Machine-learning estimates, not calculations

According to ML-estimated r2SCAN+rVV10, a film of Pnma LaCrO3 (100) on Fm-3m CaF2 (110) has a W_sep of 1.2 J m⁻².
At the ML-estimated r2SCAN+rVV10 level, Fm-3m Co2MnGa(110) on P-3m1 Ag2F(10-10) shows a W_sep of 2.2 J m⁻².
According to ML-estimated r2SCAN+rVV10, a film of Pmn21 WTe2 (001) on P63/mmc NiSb (0001) has a W_sep of 1.4 J m⁻².
According to ML-estimated r2SCAN+rVV10, a film of P-6m2 MoP (10-10) on P63mc Ru7B3 (10-10) has a W_sep of 3.9 J m⁻².
At the ML-estimated r2SCAN+rVV10 level, a film of I41/amd Sn (100) on Fddd Sc2Te3 (001) (remark: this method failed a lab check: work of separation) shows a W_sep of 0.5 J m⁻².
At the ML-estimated r2SCAN+rVV10 level, a film of Pnma PtGe (011) on I-42d CuAlTe2 (103) (remark: this method failed a lab check: work of separation) shows a W_sep of 0.8 J m⁻².
At the ML-estimated r2SCAN+rVV10 level, Fm-3m Ir2P(111) on Cmcm Ta3N5(001) (remark: this method failed a lab check: work of separation) shows a W_sep of 2.2 J m⁻².
According to ML-estimated r2SCAN+rVV10, a film of Im-3m Li (100) on Fm-3m LuS (100) has a W_sep of 0.9 J m⁻².
According to ML-estimated r2SCAN+rVV10, a film of I41/a BaWO4 (001) on P4/nmm TmOI (001) has a W_sep of 0.3 J m⁻².
At the ML-estimated r2SCAN+rVV10 level, a film of Pm-3m NbIr3 (111) on Cmcm Hf3AlN (001) shows a W_sep of 4.6 J m⁻².
At the ML-estimated r2SCAN+rVV10 level, a film of P21 Te2O5 (100) on I-42m Ag2BaGeS4 (110) shows a W_sep of 1 J m⁻².
According to ML-estimated r2SCAN+rVV10, a film of Fm-3m Co (110) on I4/mcm Mo5Si3 (110) has a W_sep of 5 J m⁻².